## monoclinic Li10Tc5I12Cl18 in Cm, no. 8
ML-r²SCAN+rVV10 shifted to the HSE06 gap results
n (E ∥ c, λ = 589 nm): 2.5

## orthorhombic Ni2BiInO5 in Cmc21, no. 36
ML-r²SCAN shifted to the HSE06 gap results
n (E ∥ c, λ = 589 nm): 2.4

## rhombohedral LiBiSeS in R3m, no. 160
ML-r²SCAN shifted to the HSE06 gap results
n (E ∥ c, λ = 589 nm): 3.5

## trigonal BaMgCdBr6 in P-31c, no. 163
ML-r²SCAN+rVV10 shifted to the HSE06 gap results
n (E ∥ c, λ = 589 nm): 1.9

## La16TeSe16S7 in Cmmm
ML-r²SCAN shifted to the HSE06 gap with spin–orbit coupling results
n (E ∥ c, λ = 589 nm): 2.8

## Mg6TaO8 in Cmme
ML-r²SCAN shifted to the HSE06 gap results
n (E ∥ c, λ = 589 nm): 1.9

## Ba9Zr3Ti2O19 in Pm
ML-r²SCAN shifted to the HSE06 gap results
n (E ∥ c, λ = 589 nm): 2.0

## CsRbY2Br8 in R-3
ML-r²SCAN+rVV10 shifted to the HSE06 gap results
n (E ∥ c, λ = 589 nm): 1.8